Estimates for ideal, clean interfaces

At the surrogate r2SCAN+rVV10 level, F-43m BeS(110) on R-3m KLuS2(0001) shows a W_sep of 0.24 J/m^2.

At the surrogate r2SCAN+rVV10 level, P63/mmc Nb2GaC(0001) on R-3m LiPb(11-20) shows a W_sep of 2.42 J/m^2.